Surrogate-model predictions

P6₃/mmc Re(0001)/Pm3̄m NdB₆(111)
functional: ML-r²SCAN+rVV10
work of separation W_sep: 3.26 J m-2

P63/mmc Os(10-11) on P63/mmc WSe2(0001)
functional: ML-r²SCAN+rVV10
remark: this method failed a lab check: work of separation
work of separation W_sep: 1.26 J m-2